# A fitted model's guesses for materials that may not exist

According to ML-r²SCAN, Hf1 Zn3 [Pm-3m] has an electrical resistivity at 300 K of 18 micro-ohm cm.

According to ML-r²SCAN, the (201) surface of KAu4Ga4 [P42/nmc] has a work function Φ of 3.7 eV.

According to ML-HSE06 with spin–orbit coupling, a Ge1−xSnx (x = 0.03125)/Si1−xSnx (x = 0.09375) heterostructure (substrate: Si(110)) (remark: this method failed a lab check) has a ΔE_c (Si0.90625Sn0.09375 relative to Ge0.96875Sn0.03125) of -0.2 eV.

At the ML-r²SCAN level, Ag2 F9 K3 Mg1 [P4/mmm] shows a bulk elastic modulus of 63 GPa.